Surrogate-model predictions

| Crystal | Theory | Remark | Work of separation W_sep [J m⁻²] |
|---|---|---|---|
| monoclinic Ni3Sn4(20-1) grown on trigonal Pr2O2S(0001) | ML-predicted r2SCAN+rVV10 | this method failed a lab check: work of separation | 0.92 |
| P63/mmc Tc(10-11) on P63/mmc MoSe2(0001) | ML-predicted r2SCAN+rVV10 | this method failed a lab check: work of separation | 1.59 |
| Fm-3m Co2MnSn(100) on Fm-3m LaMg3(110) | ML-predicted r2SCAN+rVV10 | - | 3.25 |
| cubic LaH2(111) grown on rock-salt ThP(100) | ML-predicted r2SCAN+rVV10 | - | 1.28 |
| monoclinic Cu2SiS3(010) grown on tetragonal Zr3GeO8(001) | ML-predicted r2SCAN+rVV10 | - | 0.92 |
| P6/mmm YSi2(10-11) on Pm-3m TmTl(110) | ML-predicted r2SCAN+rVV10 | - | 1.81 |
| cubic RhSi(100) grown on hexagonal NbAu2(10-10) | ML-predicted r2SCAN+rVV10 | - | 4.05 |
| R-3c Zr3O(10-11) on P63/mmc Ti(10-10) | ML-predicted r2SCAN+rVV10 | - | 3.69 |
| orthorhombic Mg2SiO4(100) grown on trigonal SrMg2Sb2(10-11) | ML-predicted r2SCAN+rVV10 | - | 0.89 |
| cubic TaN(100) grown on orthorhombic HfSi2(010) | ML-predicted r2SCAN+rVV10 | - | 2.7 |
| I4/mmm Y2BiO2(001) on I-4 Zr3Te(100) | ML-predicted r2SCAN+rVV10 | - | 2.42 |
| orthorhombic Nb2C(100) grown on hexagonal Co(10-11) | ML-predicted r2SCAN+rVV10 | - | 3.33 |
| NaTl-type LiGa(110) grown on cubic MgSe2(100) | ML-predicted r2SCAN+rVV10 | this method failed a lab check: work of separation | 1.62 |
| fcc Al(110) grown on orthorhombic YSi(010) | ML-predicted r2SCAN+rVV10 | - | 2.08 |
| orthorhombic KNbO3(010) grown on tetragonal Cu2S(101) | ML-predicted r2SCAN+rVV10 | - | 0.59 |
| SnO(001)/In(101) interface | ML-predicted r2SCAN+rVV10 | this method failed a lab check: a work of adhesion's change between two substrates | 0.36 |
| ZnTiO3(10−14)/Ga(010) interface | ML-predicted r2SCAN+rVV10 | this method failed a lab check: a work of adhesion's change between two substrates | 0.85 |
| P-31m Ta2N(10-10) on Fd-3m YPt2(110) | ML-predicted r2SCAN+rVV10 | - | 3.51 |
| tetragonal TiAl(110) grown on hexagonal Ti(0001) | ML-predicted r2SCAN+rVV10 | - | 3.86 |
| P4/mbm Nb3Si2(100) on P63/mmc PtSn(10-10) | ML-predicted r2SCAN+rVV10 | - | 2.67 |
| Mo2N(101)/Al3Sc(111) interface | ML-predicted r2SCAN+rVV10 | this method has passed no lab check, and failed one on pairs that react | 3.22 |
| hexagonal WC(11-20) grown on hexagonal Pt2B(0001) | ML-predicted r2SCAN+rVV10 | - | 4.36 |
| Fm-3m Rh2P(100) on Pnma SrSnO3(101) | ML-predicted r2SCAN+rVV10 | this method failed a lab check: work of separation | 2.96 |
| NaTaO3(010)/Ag(001) interface | ML-predicted r2SCAN+rVV10 | this method failed a lab check: a work of adhesion's change between two substrates | 0.57 |